Estimates from a network trained on simulations for possibly hypothetical materials.

Within ML-r2SCAN, amorphous SiO2/HfO2 with an oxide layer of 75% Gd and 25% Y (remark: a learned potential made the glass; this method failed a lab check; the HfO2 is largely crystalline) is found to have a threshold shift of -0.439 V.
SrTcZn in P-62m was studied in ML-r2SCAN, where its predicted band gap equals 0.00 eV.